Estimates, from a fitted model

ML-estimated bandgap [electronvolts]:
PCo(PbO3)2 | 2.64
Li4.2Cl1.8AsO5I | 4.62
Li4Se6 (#1) | 1.40
As16H22Bi6F2Rb2Sn | 1.54
PrNb0.3Sb0.7O4 (#15) | 3.74
AlP0.97Sb0.03 | 2.27
Rb6Nb4S25 | 1.99
AgAuO2 | 1.52
Ba0.88La2.12Te4 | 1.41
SnZnCu1.49Ag0.51Se4 | 0.98
InAs0.966Sb0.034 | 0.37
AsS6HF6 | 3.29
TiBr3.97Cl0.03 | 3.22
Ag0.02Li0.98ZnAs | 1.40
BCuOSe | 2.85
BaEu4Ti4O15 | 3.10